Approximate values: calculated results with some random noise added.

With exchange and correlation described by approximate r²SCAN, the E_seg (relative to bulk Si0.75Ge0.25) for substitutional Al on Ge or Si sites at the Si0.75Ge0.25/Si(001) interface (incorporated dose: 0.84x10^14 at/cm2) (remark: the alloy is an ordered stand-in) is 0.0 eV.
For Zn-site Mg next to an interstitial H atom (Mg_Zn–H_i) in wurtzite ZnO (#186), the binding energy E_b for neutral defects (energy cost of separating the pair) at the approximate HSE06 level of theory is about 0.42 eV.
The approximate PBE0 prediction for the (+/0) donor level above the valence band of B on Si's site next to F on O's site in HfSiO4 (I41/amd) is about 0.92 eV.
Going by approximate r²SCAN, the (2-/4-) transition level above the valence band for O-site F next to an interstitial H atom (F_O–H_i) in tetragonal HfSiO4 (#141) (remark: the host may rearrange around F_O–H_i(-2); some electrons of F_O–H_i(-4) may be the host's own) should be about 5.76 eV.
The entry for interstitial Zr diffusion in zinc blende BN (#216, 2+ charge state) records the approximate r²SCAN three-dimensional migration energy as 3.70 eV.
Note that the approximate r2SCAN+rVV10 with HSE06 band edges band offset VBM(Ba2ZnAs2) − VBM(Zr3GeO8) for Ibam Ba2ZnAs2(010) on I-42m Zr3GeO8(101) is 3.68 eV.
Method: approximate r2SCAN+rVV10 with HSE06 band edges; property: band offset VBM(PtTe2) − VBM(PdS2); structure: PdS2 on PtTe2 (remark: this method failed a lab check: barrier for holes); value: 1.57 eV.
System: Al on Ge's site next to P on Ge's site in alpha-quartz GeO2 (P3121) (remark: the host may rearrange around Al_Ge–P_Ge(-2); Al_Ge–P_Ge(-2) may not be converged; at or just beyond a band edge in HSE06); functional: approximate r²SCAN; (0/2-) transition level above the valence band: 5.12 eV.
Turning to Sn migration by the interstitial mechanism in MoS2 (P63/mmc, bulk 2H, charge +2) (remark: r2SCAN's barrier changed by -0.30 eV from the smaller supercell to the larger, so it may not be converged in the cell's size), the approximate HSE06 migration barrier in the (0 0 1) plane amounts to 1.44 eV.
With exchange and correlation described by approximate r²SCAN, the two-dimensional migration barrier ΔE_m in the (0 0 1) plane (upper limit) for interstitial N diffusion in ordered ferroelectric HfZrO4 (#7, 3+ charge state) is about 1.28 eV.
For reference, the approximate HSE06 (4+/3+) transition level below the conduction band for C-site Cl next to Si-site P (ClC–PSi) in 4H-SiC (remark: Cl_C–P_Si(+4) may not be converged) is 2.8 eV.
Property: ideal work of separation (unrelaxed); system: monolayer PtSe2 on an Au(111) electrode; approximate r2SCAN+rVV10 value: about 1.0 J/m^2.
Going by approximate HSE06, the (-/2-) double acceptor level above the valence band for C on N's site next to N on O's site in Si2N2O (Cmc21) should be about 3.29 eV.
For the tetragonal ZrO2(101)/Ba2PbO4(112) heterojunction, we find the approximate r2SCAN+rVV10 with HSE06 band edges band offset VBM(ZrO2) − VBM(Ba2PbO4) to be -1.0 eV.
The approximate r2SCAN with HSE06 band edges data give the electron barrier height for a LaZn4/AlGaSb2(001) Schottky contact (remark: this method failed its lab check) as about 0.7 eV.
